Crystal, Space group, Method, Refractive index in the long-wavelength limit
monoclinic Sb2S2Se, Cm, ML-r2SCAN+rVV10 shifted to the HSE06 gap, 3.71
monoclinic Au2Nb2MnMgHf2O8, P2/m, ML-r2SCAN shifted to the HSE06 gap, 2.71
triclinic Mn9Ni3O16, P1, ML-r2SCAN+U shifted to the HSE06 gap, 2.35
CsCoB4O6F3, P21/c, ML-r2SCAN+U shifted to the HSE06 gap, 1.534
AgSc2F12, C2/c, ML-r2SCAN shifted to the HSE06 gap, 1.84
Ba6CaTi4Cr3O24, P321, ML-r2SCAN shifted to the HSE06 gap, 2.15
monoclinic MnCa5S6, C2/m, ML-r2SCAN shifted to the HSE06 gap, 2.19
K2AlNp3S12, P-1, ML-r2SCAN shifted to the HSE06 gap, 2.42
double perovskite TiCoPr2O6, -, ML-r2SCAN+U shifted to the HSE06 gap, 2.19
monoclinic SnBa2S4, P21/c, ML-r2SCAN+rVV10 shifted to the HSE06 gap, 2.26
monoclinic ordered Ba2AsBr0.5Cl0.5, P2/m, ML-r2SCAN+rVV10 shifted to the HSE06 gap, 2.34
Cs4HfS4, I-42m, ML-r2SCAN+rVV10 shifted to the HSE06 gap, 1.91